Surrogate-model predictions

1. 4H-SiC, antimony-nitrogen pair (Sb_Si–N_C): estimated HSE06 hybrid DFT E_bind for n-type limit, E_F = E_c (> 0 is attractive) 1.23 eV